Estimated by a model fitted to DFT

| Formula | Theory | Work of separation [J/m^2] |
|---|---|---|
| body-centered cubic Ra(110)/tetragonal Hf5Te4(100) | ML-predicted r2SCAN+rVV10 | 0.66 |
| face-centered cubic Rh(110)/NaCl-type InTe(111) | ML-predicted r2SCAN+rVV10 | 2.74 |
| B1 NaI(100)/β-Zr2N2S(0001) | ML-predicted r2SCAN+rVV10 | 0.3 |
| β-Zr2N2S(0001)/rhombohedral KLaO2(0001) | ML-predicted r2SCAN+rVV10 | 0.42 |